Surrogate-model predictions

According to ML-HSE06, fluorine replacing oxygen neighboring tungsten replacing zirconium in baddeleyite (ZrO<sub>2</sub>) (remark: shallow levels aren't counted) has a charge-state transition level (+2/+1) referenced to the VBM of 3.28 eV.
According to ML-predicted HSE06, Mo on Al's site next to Zr on Al's site in wurtzite AlN (P63mc) has a pairing energy (positive = bound) for Mo<sub>Al</sub><sup>+3</sup> + Zr<sub>Al</sub><sup>+1</sup> -> (Mo<sub>Al</sub>-Zr<sub>Al</sub>)<sup>+4</sup> of -1.61 eV.
According to estimated HSE06, a substitutional boron atom neighboring copper at an interstitial site in diamond-cubic Ge (Fd-3m) has a pairing energy (positive = bound) for neutral defects of 1.13 eV.
At the estimated HSE06 level, Al on In's site next to Mo on In's site in bixbyite In2O3 (Ia-3) (remark: shallow levels aren't counted) shows a charge-state transition level (+3/+2) referenced to the VBM of 1.69 eV.
At the surrogate HSE06 level, sodium replacing gallium neighboring vanadium at an interstitial site in α-GaN shows a pairing energy (positive = bound) for Na<sub>Ga</sub><sup>-2</sup> + vanadium<sub>i</sub><sup>+2</sup> -> (Na<sub>Ga</sub>-vanadium<sub>i</sub>)<sup>0</sup> of 2.69 eV.
At the ML-predicted HSE06 level, sodium replacing silicon neighboring tin replacing silicon in α-quartz SiO<sub>2</sub> (P3<sub>2</sub>21) shows a pairing energy (positive = bound) for Na<sub>Si</sub><sup>0</sup> + Sn<sub>Si</sub><sup>0</sup> -> (Na<sub>Si</sub>-Sn<sub>Si</sub>)<sup>0</sup> of 0.86 eV.
According to surrogate HSE06, phosphorus replacing silicon neighboring palladium replacing silicon in 4H-SiC (P6<sub>3</sub>mc) has a pairing energy (positive = bound) for P<sub>Si</sub><sup>+1</sup> + Pd<sub>Si</sub><sup>0</sup> -> (P<sub>Si</sub>-Pd<sub>Si</sub>)<sup>+1</sup> of 0.11 eV.
According to surrogate HSE06, beryllium replacing silicon neighboring tungsten replacing silicon in hafnon (HfSiO<sub>4</sub>) has a pairing energy (positive = bound) for E<sub>F</sub> = E<sub>v</sub> + E<sub>g</sub>/2 of 1.4 eV.
At the ML-estimated HSE06 level, F on Si's site next to Lu on Si's site in diamond cubic Si (Fd-3m) (remark: shallow levels aren't counted) shows a charge-state transition level (0/−1) referenced to the VBM of 1 eV.
According to surrogate HSE06, manganese replacing hafnium neighboring a vacancy on the hafnium sublattice in monoclinic HfO<sub>2</sub> (P2<sub>1</sub>/c) has a pairing energy (positive = bound) for neutral defects of 0.64 eV.
At the estimated HSE06 level, chlorine replacing oxygen neighboring hafnium replacing aluminum in theta-Al<sub>2</sub>O<sub>3</sub> (C2/m) (remark: shallow levels aren't counted) shows a charge-state transition level (+1/0) referenced to the VBM of 4.83 eV.
At the ML-HSE06 level, Mg on Sn's site next to Mg on Sn's site in α-SnO (P4/nmm) shows a pairing energy (positive = bound) for neutral defects of 0.23 eV.
At the ML-estimated HSE06 level, phosphorus replacing silicon neighboring tungsten replacing silicon in sinoite (Si<sub>2</sub>N<sub>2</sub>O) (remark: shallow levels aren't counted) shows a charge-state transition level (+3/+2) referenced to the VBM of 1.35 eV.
At the surrogate HSE06 level, cobalt replacing silicon neighboring fluorine replacing silicon in zinc-blende SiGe (an ordered alloy) shows a pairing energy (positive = bound) for Co<sub>Si</sub><sup>-1</sup> + F<sub>Si</sub><sup>+1</sup> -> (Co<sub>Si</sub>-F<sub>Si</sub>)<sup>0</sup> of 0.72 eV.
According to ML-HSE06, titanium replacing tungsten neighboring a vacancy on the tungsten sublattice in 2H-WS<sub>2</sub> has a pairing energy (positive = bound) for Ti<sub>W</sub><sup>-1</sup> + V<sub>W</sub><sup>0</sup> -> (Ti<sub>W</sub>-V<sub>W</sub>)<sup>-1</sup> of 0.91 eV.
At the ML-estimated HSE06 level, sodium replacing calcium neighboring cobalt at an interstitial site in fluorite CaF<sub>2</sub> shows a pairing energy (positive = bound) for neutral defects of 6.61 eV.
At the surrogate HSE06 level, In on Ga's site next to interstitial Mn in zinc-blende GaAs (F-43m) shows a pairing energy (positive = bound) for n-type limit, E<sub>F</sub> = E<sub>c</sub> of 0.07 eV.
At the ML-predicted HSE06 level, yttrium replacing magnesium neighboring sodium at an interstitial site in MgO (Fm-3m) shows a pairing energy (positive = bound) for Y<sub>Mg</sub><sup>0</sup> + Na<sub>i</sub><sup>+1</sup> -> (Y<sub>Mg</sub>-Na<sub>i</sub>)<sup>+1</sup> of 0.07 eV.
At the surrogate HSE06 level, migration of the rhenium interstitial in bulk 2H-MoS<sub>2</sub> (P6<sub>3</sub>/mmc) (2+ charge state) shows a migration barrier of 1.37 eV.
According to estimated HSE06, tantalum replacing hafnium neighboring tungsten replacing hafnium in HfZrO<sub>4</sub> (Pc) (an ordered alloy) has a pairing energy (positive = bound) for Ta<sub>Hf</sub><sup>0</sup> + W<sub>Hf</sub><sup>-3</sup> -> (Ta<sub>Hf</sub>-W<sub>Hf</sub>)<sup>-3</sup> of 0.49 eV.
According to estimated HSE06, aluminum replacing silicon neighboring oxygen replacing nitrogen in β-Si<sub>3</sub>N<sub>4</sub> (P6<sub>3</sub>/m) (remark: shallow levels aren't counted) has a charge-state transition level (0/−2) referenced to the VBM of 4.79 eV.
At the surrogate HSE06 level, zinc replacing boron neighboring a vacancy on the nitrogen sublattice in h-BN (remark: shallow levels aren't counted) shows a charge-state transition level (+1/0) referenced to the VBM of 0.64 eV.
At the surrogate HSE06 level, hafnium replacing germanium neighboring potassium at an interstitial site in rutile GeO<sub>2</sub> shows a pairing energy (positive = bound) for Hf<sub>Ge</sub><sup>0</sup> + K<sub>i</sub><sup>+1</sup> -> (Hf<sub>Ge</sub>-K<sub>i</sub>)<sup>+1</sup> of 0.14 eV.
According to estimated HSE06, P migration by the vacancy mechanism in TiO2 (I41/amd) (anatase, on O's site, paired with a vacancy of O, charge -1) has a migration barrier of 2.9 eV.